Estimated by a model fitted to DFT

compound	method	remark	work per unit area to separate the interface into two free surfaces [J/m²]
tetragonal RbN$_3$ (001)/cubic SrSe (100) stack	surrogate r²SCAN+rVV10	-	0.49
trigonal PtSe$_2$ (0001)/cubic YB$_6$ (111) stack	surrogate r²SCAN+rVV10	-	0.69
cubic TbHg (110)/tetragonal Ba$_2$OTe (001) stack	surrogate r²SCAN+rVV10	this method failed a lab check: work of separation	0.66
F-43m GaP(110) on R-3m RbLaO2(0001)	surrogate r²SCAN+rVV10	-	0.28